Surrogate-model predictions (not calculations).

ML-r²SCAN+rVV10 run on Ca3GaP3 (Pnma, no. 62) finished: Debye temperature θD = 405 K
ML-r2SCAN run on K2MgSnTe4 (I-42m) finished: Debye temperature θD = 174 K
ML-r2SCAN run on La3Sc4Mo3N12 (C2, no. 5) finished: Debye temperature θD = 495 K
ML-r2SCAN run on ScHfGe2 (P4/mmm, no. 123) finished: Debye temperature θD = 289 K